{"compound": "(100) monoclinic C6H14CuN2O5 surface", "space_group": "C2/c, #15", "system": "from the bulk band edges", "method": "ML-hybrid DFT (HSE06)", "VBM depth below vacuum [eV]": 6.37}